Formula & Symmetry & Case & Method & Result \\
\hline
Mo$_{3}$C$_{2}$ (molybdenum carbide) & R$\bar{3}$m, #166 & (21$\bar{3}$4) slab & ML-RPBE & adsorption energy of H by RPBE -0.64 eV \\
HfSr4N & C2/c & (100) surface & an ML model of the study of adsorption in HSE06 (starting from r2SCAN's structures) & adsorption energy of HCOO by HSE06 -3.56 eV \\
ScNiB$_{4}$ (scandium nickel boride) & Pbam, #55 & (100) slab & ML-RPBE & adsorption energy of H by RPBE -0.86 eV \\
KNb$_{12}$N$_{8}$S$_{8}$ & P3m1, #156 & (0001) slab & an ML model of the study of adsorption in HSE06 (starting from r2SCAN's structures) & adsorption energy of O by HSE06 2.34 eV \\
BaMg$_{2}$InGe (barium magnesium indium germanide) & I4mm, #107 & (100) slab & ML-RPBE & adsorption energy of H by RPBE -0.29 eV \\
Na$_{14}$ZrPb$_{3}$S$_{15}$ (sodium zirconium lead sulfide) & P$\bar{4}$2$_{1}$c, #114 & (112) slab & an ML model of the study of adsorption in HSE06+D4 (starting from r2SCAN+rVV10's structures) & adsorption energy of S by HSE06+D4 -0.10 eV \\
Ir-In-Sn compound IrInSn & P4$_{2}$/mmc, #131 & (101) slab & ML-r2SCAN & adsorption energy of NH3 by r2SCAN -0.76 eV \\
NaLaNb$_{2}$O$_{7}$ (sodium lanthanum niobium oxide) & I$\bar{4}$m2, #119 & (001) slab & ML-RPBE & adsorption energy of OH by RPBE 1.93 eV \\
Ag-Cu-Ga compound AgCuGa$_{2}$ & Fm$\bar{3}$m, #225 & (110) slab & ML-RPBE & adsorption energy of Cl by RPBE -0.56 eV \\
ErPt$_{2}$Ge (erbium platinum germanide) & Pnma, #62 & (101) slab & an ML model of the study of adsorption in HSE06 (starting from r2SCAN's structures) & adsorption energy of H by HSE06 -0.56 eV \\
CrTc9As19Te & Pm & (10-2) surface & an ML model of the study of adsorption in HSE06 (starting from r2SCAN's structures) & adsorption energy of F by HSE06 -0.47 eV \\
SrLaGe$_{3}$ (strontium lanthanum germanide) & Cmcm, #63 & (021) slab & an ML model of the study of adsorption in HSE06+D4 (starting from r2SCAN+rVV10's structures) & adsorption energy of O by HSE06+D4 -1.33 eV \\
Y3Ni7Si4 & C2/m & (021) surface & ML-r2SCAN & adsorption energy of CH3 by r2SCAN -0.02 eV \\
IrP$_{2}$ (iridium diphosphide) & P2$_{1}$/c, #14 & (100) slab & ML-r2SCAN & adsorption energy of OH by r2SCAN -0.32 eV \\
Ca-Mg-Ir compound Ca$_{6}$Mg$_{2}$Ir & Fm$\bar{3}$m, #225 & (111) slab & an ML model of the study of adsorption in HSE06+D4 (starting from r2SCAN+rVV10's structures) & adsorption energy of O by HSE06+D4 -2.59 eV \\
WMn2Ga3Si3 & Pmmn & (001) surface & an ML model of the study of adsorption in HSE06 (starting from r2SCAN's structures) & adsorption energy of S by HSE06 -1.44 eV \\